Estimates, from a fitted model

For each compound: ML-estimated volume per atom [Å³/atom]; ML-estimated bulk modulus [GPa]
Li0.96Zn0.04Ga [Fd-3m] | 14.98 49.1
TaGaFe₂ | 12.96 206
HoSbPd | 22.8 98
Sr2Hf2CoN2Cl9 | 23.2 33.2
RbLaTe₂O₆ | 18.24 35.8
Sr2TbTaO6 | 14.24 144
GeTeN4 | 17.22 32.2
TlCoI3 | 34.0 16.6
Sc₂F₃Ge₄ | 17.20 71
Sm4Ir3Rh16 | 16.82 184
Y2VO5 | 13.18 130
Rb2Ca9Nb6As15 | 25.1 52
Sr₈Si₇ | 28.4 46.4
SrMnLaSeO₆ | 14.09 91
monoclinic LaH₆I₄O₆F [C2/m] | 17.38 23.9
Cd₃Se₄ | 26.5 39.2
BAg₃ | 14.54 110
monoclinic Ba₂Zn₂Cu₃ [C2/m] | 24.3 34.8
Ba₃Hf₂O₇ | 15.89 138
GaHCl₄ | 25.7 8.4
CsYSe₂S₆ | 27.9 17.9
TiMn | 14.03 128
Ta₄In₃C₂ | 16.33 167
K2Li2GeO4 | 13.71 52
Zn₀.₀₈Hg₀.₉₂S | 24.3 51
Sr₂MgV₂(H₂O₅)₂ | 11.05 65
Zn₀.₀₁Mn₀.₉₉SbNiO₄ | 11.70 134
LaCsLiTaO5 [P4/nmm] | 15.43 72
Y3B7Nb | 11.95 178
NaCoPS₄ | 21.9 23.2
GdSc₄Al₃O₁₂ | 10.54 198
Ba₂DySbSe₆ | 29.4 45.8